Learned estimates of DFT results for materials that may not exist:

## ordered MgTe$_{0.75}$Se$_{0.25}$ (space group Pmn2$_1$)
ML-r2SCAN meta-GGA results
m$_h$*: 1.26 m0

## AlNb7V7AsO32 (space group P1)
ML-r2SCAN+U results
estimated band gap: 0.82 eV